# Machine-learning estimates (not first-principles results)

| Formula | Symmetry | Case | Theory | κph with boundary scattering for 100 nm grains [W/(m K)] |
|---|---|---|---|---|
| monoclinic BiMgO2F | P21/m | calculated at 300 K | ML-r2SCAN | 3.02 |
| monoclinic Be7Zn8Sn7Ge7P32 | P21/c | calculated at 300 K | ML-r2SCAN | 4.16 |
| orthorhombic LaHf2TiO6 | Cmme | calculated at 300 K | ML-r2SCAN+U | 4.5 |
| Cs2SrThS4 | P2/m | at 300 K | ML-r2SCAN+rVV10 | 1.69 |
| Cd3BeTe4 | Pmn21 | at 300 K | ML-r2SCAN+rVV10 | 1.73 |
| SrMnSbF | P4/nmm | at 300 K | ML-r2SCAN | 2.82 |
| cubic ordered Si0.875Sn0.125Te2.625Se0.375As | Pm-3m | calculated at 300 K | ML-r2SCAN+rVV10 | 0.71 |
| Lu2UO6 | P42/mnm | at 300 K | ML-r2SCAN | 5.4 |
| monoclinic Ca5CoN5 | C2/m | calculated at 300 K | ML-r2SCAN+rVV10 | 3.53 |
| orthorhombic IrTaNbO7 | Pna21 | calculated at 300 K | ML-r2SCAN+U | 5.0 |
| monoclinic Sc4RuBr4 | C2/c | calculated at 300 K | ML-r2SCAN | 1.57 |
| Ba4HfMn2CO12 | P21/c | at 300 K | ML-r2SCAN+U | 1.52 |